Estimated by a model fitted to DFT

Crystal; Functional; Remark; Work of separation [J/m²]
fcc Pt(100)/tetragonal Cu2HgSiTe4(001); estimated r2SCAN+rVV10; this method failed a lab check: work of separation; 2.44
orthorhombic Pb3O4(110)/orthorhombic K2PtS2(011); estimated r2SCAN+rVV10; -; 0.78
Ga(010) on KTaO3(110) (cubic perovskite structure); estimated r2SCAN+rVV10; this method failed a lab check: a work of adhesion's change between two substrates; 0.76
Cd(0001) on CaWO4(112) (scheelite structure); estimated r2SCAN+rVV10; this method failed a lab check: a work of adhesion's change between two substrates; 0.44